crystal & symmetry & case & functional & remark & result \\
\hline
alpha-GaGeTe & - & point defect Nb_Te, under the most favorable growth conditions for the defect & ML-r2SCAN+rVV10 with HSE06 band edges & further charges may be stable & energy of defect formation with the Fermi level at the gap centre 2.67 eV \\
P42/mnm MgSb2O6(100) on Pnnm In4Te3(010) & - & - & ML-r2SCAN+rVV10 & this method failed a lab check & separation work 0.79 J m⁻² \\
SrCuSnGe & Cmcm, #63 & - & ML-r2SCAN & - & plasma frequency 4.60 eV \\
ZnTe(110)–Be interface & - & - & ML-r2SCAN & - & interfacial energy σ 1.79 J m⁻² \\
BeAl2SiAs4 & I-42m, #121 & temperature: 300 & ML-r2SCAN & - & r2SCAN-BTE orientationally averaged lattice thermal conductivity at room temperature in the isotopically pure limit 81 W m-1 K-1 \\
cubic LiI(100) grown on cubic KMgF3(100) & - & - & ML-r2SCAN+rVV10 with HSE06 band edges & - & valence band discontinuity ΔE_v (positive if higher in the film) 4.38 eV \\
Nb19MoP4 & Pmmm, #47 & - & ML-r2SCAN & - & heat of formation -0.42 eV atom⁻¹ \\
cubic VN(100)/orthorhombic Ba2ZnBi2(010) Schottky contact & - & - & ML-r2SCAN+rVV10 with HSE06 band edges & this method failed a lab check & n-SBH 0.24 eV \\
amorphous cobalt-tungsten-zirconium-hafnium alloy (71 at.% Co, 12 at.% W, 10 at.% Zr and 7 at.% Hf) & - & - & ML-r2SCAN & a learned potential made the glass & energy of formation from the elements 0.07 eV atom⁻¹ \\
Hg0.125Zn0.875S0.125Se0.875/Zn0.9375Mg0.0625S0.3125Se0.6875 interface on a (001) GaAs substrate & - & - & ML-HSE06 with spin–orbit coupling & this method failed a lab check & conduction band discontinuity ΔE_c (positive if higher in the second layer) 0.36 eV \\
NbNi12Bi3 & Pmm2, #25 & - & ML-r2SCAN & - & incompressibility 147 GPa \\
AlxGa1−xN (x = 0.9375)/InxGa1−xN (x = 0.25) interface on a (0001) ZnO substrate & - & - & ML-HSE06 with spin–orbit coupling & this method failed a lab check & valence band discontinuity ΔE_v (positive if higher in the first layer) -0.62 eV \\
Cu4ZnS3 & C2, #5 & - & ML-r2SCAN+rVV10 & - & estimated band gap 0.49 eV \\
K2HgBr2Cl2 & Pc, #7 & - & ML-r2SCAN+rVV10 & - & electron band mass 0.64 mₑ \\
a-Nb16.3Hf11.5P2.4O69.8 & - & - & ML-r2SCAN+rVV10 & a learned potential made the glass & energy of formation from the elements -3.11 eV atom⁻¹ \\
Y2CrSbO7 & Cc, #9 & (110) facet, from the bulk band edges & ML-r2SCAN+U & - & ionization potential (IP) 5.14 eV \\
Sr4N2ClF & R-3m, #166 & - & ML-r2SCAN & - & electron band mass 0.48 mₑ \\
CdSb2F12 & P-1, #2 & F vacancy hopping, ion charge: -1, path: the easiest & ML-r2SCAN+rVV10 on a learned potential's paths & - & migration barrier 0.52 eV \\
Mo3Nb on amorphous Al2O3 & - & - & ML-r2SCAN & a learned potential made the glass; this method failed a lab check & effective gate work function φ_m,eff 3.95 eV \\
LaCd & Pm-3m, #221 & cadmium–lanthanum anti-site defect pair, charge: 0 & ML-r2SCAN & - & antisite pair formation energy (nearby sites) 1.50 eV \\
Sr3(BO3)P & P63/mmc, #194 & point defect Be_B & ML-r2SCAN with HSE06 band edges & further charges may be stable & acceptor ionization energy (-/0) 0.35 eV \\
InAlP2(001)–TiN interface & - & - & ML-r2SCAN & - & interfacial energy σ 1.54 J m⁻² \\
rhombohedral Y2C(0001)/trigonal CdAs2O6(10-12) Schottky contact & - & - & ML-r2SCAN+rVV10 with HSE06 band edges & this method failed a lab check & n-SBH -0.06 eV \\
amorphous cobalt-niobium-boron-nitrogen (13 at.% Co, 5 at.% Nb, 5 at.% B and 77 at.% N) & - & - & ML-r2SCAN & a learned potential made the glass & ρ 4.05 g/cm³ \\